Within ML-r²SCAN+rVV10, a monoclinic InTaO4(110)/cubic Na2Se(110) junction, fit 3 (remark: this method failed a lab check) is found to have a work of separation of 0.91 J/m².